Predictions of a model fitted to DFT for materials that may not exist

ML-r2SCAN meta-GGA gives rubidium hexafluoroscandate (P21/c) an effective mass of holes of 33 mₑ.
ML-r2SCAN meta-GGA predicts that amorphous silicon yttrium tantalum oxynitride (Y/(Si+Y+Ta) = 0.38, Ta/(Si+Y+Ta) = 0.16, N/(N+O) = 0.25) (remark: a learned potential made the glass) has an estimated bandgap with tail states of 3.1 eV.
ML-HSE06 hybrid DFT predicts that Rb3NaMg2I8 (P-1) has an estimated band gap E_g of 4.5 eV.
ML-r2SCAN meta-GGA predicts that a NaCo2As3O10(100) slab (P-1) has a surface energy per unit area of 0.6 J m⁻².
ML-r2SCAN meta-GGA gives Ta5Ru6Al (Pm) an E_form of -0.5 eV per atom.
ML-r2SCAN+rVV10 with HSE06 band edges predicts that the orthorhombic LiB3O5 (100)/cubic GaP (110) heterojunction has a valence band offset E_v(LiB3O5) − E_v(GaP) of -4.5 eV.
ML-r2SCAN meta-GGA predicts that a LuV9NiB7Ir6(100) slab (Cmcm) has an E_vac − E_F of 4.4 eV.
ML-r2SCAN+rVV10 gives Cs2NaBP2 (C2/m) an electron band mass of 0.9 mₑ.
ML-r2SCAN+U predicts that Mg2ReWO8 (P1) has an electron band mass of 5 mₑ.
ML-r2SCAN+rVV10 predicts that Fm-3m TiC(100) on Fm-3m BaF2(110) (remark: this method failed a lab check) has an ideal work of separation of 0.5 J m⁻².
ML-r2SCAN meta-GGA predicts that the neutral point defect V(O) in lead tetraborate (Pmn21) (O-rich) has a formation enthalpy of 6.3 eV.
ML-r2SCAN with hybrid band edges predicts that a HfO1.71N0.19/1L MoS2 gate stack (remark: a learned potential made the glass; this method failed a lab check) has a conduction band offset (barrier for electrons) of 2.2 eV.